These calculated values have been blurred a little, so none is exact

crystal  space group  system  functional  remark  result
w-aluminum nitride  -  Si_Al–Hf_Al  approximate hybrid DFT (HSE06)  -  pairing energy (isolated defects minus complex) for neutral pair from neutral constituents 1.24 eV
wurtzite gallium nitride  P6_3mc  F_i–Mn_Ga  approximate hybrid DFT (HSE06)  Mn_Ga–F_i can rearrange into a lower defect  ε(0/−) − Ev 0.86 eV
ordered Hf0.5Zr0.5O2  Pc  N_O–F_O, ordered alloy  approximate hybrid DFT (HSE06)  -  ε(2+/0) − Ev 1.64 eV
hexagonal boron nitride  -  Ag diffusing interstitially, neutral charge state, unpaired electrons: 1  approximate DFT (r2SCAN)  -  migration barrier within the (0 0 1) plane 0.02 eV